Q: What does ML-r²SCAN+rVV10 with HSE06 band edges give for N vacancy in WPN3 in P-6m2 (in the growth that favours it most) (remark: further charges may be stable)?
A: The formation energy (EF = Eg/2) is 2.29 eV.

Task: estimate the ML-r²SCAN+U and HSE06 result for Al4Sn3GeP4O24 in P4_2nm.
Answer: static εr 9.1

Q: What does ML-r²SCAN+U give for Ba3SrNi4Os4O24 in I222?
A: The predicted bandgap energy is 0.49 eV.

Q: What does ML-r²SCAN+rVV10 give for glassy B-H-N (28 at.% H and 6 at.% N, balance B, ρ = 1.175 g/cm³) (remark: a learned potential made the glass)?
A: The energy of formation ΔEf is -0.02 eV/atom.

Q: What does ML-r²SCAN give for the interface between crystalline Ti3Ir and ZrO2 (remark: a learned potential made the glass)?
A: The unrelaxed work of adhesion is 4.70 J/m².

Q: What does ML-r²SCAN+rVV10 with HSE06 band edges give for a film of hexagonal WC(10-10) on cubic SiGe(110) (remark: this method failed a lab check)?
A: The n-type barrier height is 0.45 eV.

Q: What does ML-r²SCAN+rVV10 give for the hexagonal Al5C3N(0001)/orthorhombic PbZrO3(100) interface (remark: this method failed a lab check)?
A: The interface separation energy is 0.74 J/m².

Q: What does ML-r²SCAN+rVV10 with HSE06 band edges give for tetragonal BaZrN2(001)/cubic CaTe(100)?
A: The valence band offset Ev(BaZrN2) − Ev(CaTe) is -0.13 eV.

Task: estimate the ML-r²SCAN+U result for TmV2Cu2O7 in I4_1/amd.
Answer: ΔHf -2.27 eV/atom

Task: estimate the ML-r²SCAN+rVV10 result for Na(110) on AlF3(01−12) (rhombohedral trifluoride structure) (remark: this method failed a lab check).
Answer: work of interfacial separation per unit area 0.65 J/m²

Q: What does ML-RPBE give for the (110) surface of Er(IO3)3·2H2O in P-1?
A: The E_ads(C) from RPBE is 4.51 eV.

Q: What does ML-HSE06 give for BaLa2O4 in P3m1?
A: The high-frequency dielectric constant is 3.90.

Q: What does ML-r²SCAN give for ErS on ZnSe(001)?
A: The interfacial energy γ is -0.70 J/m².

Task: estimate the ML-r²SCAN on a learned potential's paths result for Cr(i) diffusion in Cr2Os6C in P-3m1 (path: the easiest).
Answer: migration barrier 1.08 eV

Q: What does ML-r²SCAN give for K2Ca2NpO6 in C2/m (300 K)?
A: The lattice contribution to thermal conductivity in the isotopically pure limit is 4.2 W/(m·K).

Task: estimate the ML-r²SCAN with HSE06 band edges result for LaS on GaSb(110) (remark: this method failed a lab check).
Answer: n-type barrier height 0.46 eV

Task: estimate the ML-r²SCAN result for a dilute Ge impurity in fcc platinum.
Answer: solution energy relative to the elemental solute -0.72 eV

Q: What does ML-PBEsol give for Hf8In4PC3N6 in R-3m?
A: The G is 79 GPa.

Q: What does ML-r²SCAN give for a Sb4Fe3Ga(110) slab in P4/mmm?
A: The surface energy γ is 0.47 J/m².

Q: What does an ML model of the study of a defect (r²SCAN+rVV10, against HSE06's band edges) give for P replacing Te (P(Te)) in Ge4TeO3 in Pmn2_1 (remark: further charges may be stable)?
A: The defect formation enthalpy at mid-gap EF under the growth conditions most favourable to the defect is 0.35 eV.

Task: estimate the ML-r²SCAN+rVV10 result for AgInI4 in I-4.
Answer: mh 1.38 m₀

Task: estimate the ML-r²SCAN+rVV10 with HSE06 band edges result for ML PdSe2/Cu(110) (remark: this method failed a lab check).
Answer: n-type barrier height 0.87 eV

Task: estimate the ML-r²SCAN result for MoRu2Sn in P4/mmm.
Answer: predicted bandgap energy 0.00 eV

Q: What does ML-r²SCAN+rVV10 give for C8H15ClFNO4 in P-1?
A: The mh is 14.7 m₀.

Q: What does ML-r²SCAN+rVV10 give for C18H16Cl2N2O2 in P-1?
A: The mh is 7.6 m₀.

Task: estimate the ML-r²SCAN+rVV10 result for As30H38S12 in P-1.
Answer: mh 3.7 m₀

Q: What does ML-r²SCAN give for a neutral vacancy on the Co sublattice (V(Co)) in Co3Rh4Pt in P-6m2 (in the cobalt-rich limit)?
A: The formation energy is 1.50 eV.

Q: What does ML-r²SCAN+rVV10 give for Hf5Zn5InSb in Cm?
A: The predicted bandgap energy is 0.00 eV.

Q: What does ML-r²SCAN give for the (011) surface of Zr4Ru3Cu in Pmmm?
A: The surface energy γ is 2.14 J/m².

Task: estimate the ML-r²SCAN with hybrid band edges result for a film of Si0.7Ge0.3O2 on GaN (remark: a learned potential made the glass; this method failed a lab check).
Answer: conduction band offset Ec(Si0.7Ge0.3O2) − Ec(GaN) 2.75 eV

Task: estimate the ML-r²SCAN+rVV10 with HSE06 band edges result for monolayer h-BN on Ir(111) (remark: this method failed a lab check).
Answer: n-type barrier height 3.76 eV

Q: What does ML-r²SCAN give for a Sc3In3Si2Ni16(010) slab in Pmm2?
A: The work function φ is 4.29 eV.